Crystal; Space group; Case; Method; Remark; Result
SiO2–Zr3Ru interface; -; -; ML-r2SCAN; "a learned potential made the glass; this method failed a lab check"; effective work function 3.60 eV
amorphous Ta0.6Mg0.4O1.9 on Ge7Sn; -; -; ML-r2SCAN with hybrid band edges; "a learned potential made the glass; this method failed a lab check"; electron barrier 2.64 eV
Cu2ZnGeSe2S2; Pmn21; (120) surface plane; ML-r2SCAN; -; ionization potential 5.19 eV
Ti2Ru5GaB2 (titanium ruthenium gallium boride); P4/mbm; V_B migration, path: the easiest; ML-r2SCAN on a learned potential's paths; -; migration barrier 2.93 eV